KRb6MgS5 [Cc] (for T = 300 K) was studied in ML-r2SCAN+rVV10, where its median phonon mean free path for heat conduction equals 22 nm. Within ML-DFT (r2SCAN), KNa9CdSiSb2O13 [P-1] (for T = 300 K) is found to have a median phonon mean free path for heat conduction of 15 nm. Within ML-DFT (r2SCAN), Cu7MgGe8O24 [P2/m] (at 300 K) is found to have a median phonon mean free path for heat conduction of 11 nm. ZnMn(AsO4)2 [C2/m] (at 300 K) was studied in ML-r2SCAN+U, where its median phonon mean free path for heat conduction equals 8 nm. SrMg14SnO16 [Pmmm] (for T = 300 K) was studied in ML-r2SCAN+U, where its median phonon mean free path for heat conduction equals 5 nm. Within ML-DFT (r2SCAN), BaCdZnS3 [Cmcm] (for T = 300 K) is found to have a median phonon mean free path for heat conduction of 8 nm. Within ML-DFT (r2SCAN), Ca2MoO5 [C2] (for T = 300 K) is found to have a median phonon mean free path for heat conduction of 26 nm. Within ML-r2SCAN+rVV10, BaAs [Pbca] (for T = 300 K) is found to have a median phonon mean free path for heat conduction of 20 nm. Within ML-DFT (r2SCAN), KNa7Hf2Se8 [P-1] (for T = 300 K) is found to have a median phonon mean free path for heat conduction of 16 nm. Within ML-DFT (r2SCAN), ZnGa4P4S [R3m] (for T = 300 K) is found to have a median phonon mean free path for heat conduction of 337 nm. Within ML-DFT (r2SCAN), K4AlInCu8S3 [I-42m] (at 300 K) is found to have a median phonon mean free path for heat conduction of 8 nm. Within ML-DFT (r2SCAN), RbTbS2 [R-3m] (for T = 300 K) is found to have a median phonon mean free path for heat conduction of 25 nm. sodium tetrafluoroaurate (NaAuF4) [I4/mcm] (for T = 300 K) was studied in ML-DFT (r2SCAN), where its median phonon mean free path for heat conduction equals 10 nm. SrAu2SiSe3S [P1] (at 300 K) was studied in ML-r2SCAN+rVV10, where its median phonon mean free path for heat conduction equals 8 nm. HfTi2O6 [C2/m] (for T = 300 K) was studied in ML-DFT (r2SCAN), where its median phonon mean free path for heat conduction equals 24 nm. potassium hexaiodotechnetate(IV) (K2TcI6) [P2_1/c] (for T = 300 K) was studied in ML-r2SCAN+rVV10, where its median phonon mean free path for heat conduction equals 8 nm. Within ML-r2SCAN+U, NiPtF6 [R-3] (for T = 300 K) is found to have a median phonon mean free path for heat conduction of 38 nm. SrH2P4O12 [P2_1/c] (for T = 300 K) was studied in ML-DFT (r2SCAN), where its median phonon mean free path for heat conduction equals 13 nm. Within ML-DFT (r2SCAN), neodymium tantalate (NdTaO4) [I-4] (for T = 300 K) is found to have a median phonon mean free path for heat conduction of 17 nm. Within ML-r2SCAN+U, Cd2FeCr3O8 [R-3m] (for T = 300 K) is found to have a median phonon mean free path for heat conduction of 122 nm. Within ML-r2SCAN+rVV10, Rb3AlSi3As2S6 [P21/c] (at 300 K) is found to have a median phonon mean free path for heat conduction of 7 nm. Within ML-DFT (r2SCAN), Li2PbSiSe4 [Cm] (at 300 K) is found to have a median phonon mean free path for heat conduction of 8 nm. Within ML-DFT (r2SCAN), Mn2Ta2O7 [P-1] (at 300 K) is found to have a median phonon mean free path for heat conduction of 22 nm. Li2SrPbO4 [I-42m] (for T = 300 K) was studied in ML-DFT (r2SCAN), where its median phonon mean free path for heat conduction equals 12 nm. Within ML-r2SCAN+rVV10, Ca26Ag2Bi15SbP4 [I-4m2] (for T = 300 K) is found to have a median phonon mean free path for heat conduction of 22 nm. Within ML-r2SCAN+rVV10, AgAlP2Se6 [P3m1] (at 300 K) is found to have a median phonon mean free path for heat conduction of 13 nm. K2ZrO3 [Pnma] (at 300 K) was studied in ML-DFT (r2SCAN), where its median phonon mean free path for heat conduction equals 3.4 nm. Within ML-DFT (r2SCAN), MgRh2Se4 [Fd-3m] (at 300 K) is found to have a median phonon mean free path for heat conduction of 135 nm. Within ML-r2SCAN+rVV10, BaScSe3 [C2/m] (at 300 K) is found to have a median phonon mean free path for heat conduction of 12 nm. Within ML-r2SCAN+U, Y2MgSiO6 [Cmc2_1] (for T = 300 K) is found to have a median phonon mean free path for heat conduction of 30 nm. Within ML-r2SCAN+U, Hf3SnO8 [C2/c] (for T = 300 K) is found to have a median phonon mean free path for heat conduction of 44 nm. Within ML-DFT (r2SCAN), Tl4Mo5O17 [P-1] (for T = 300 K) is found to have a median phonon mean free path for heat conduction of 2.2 nm.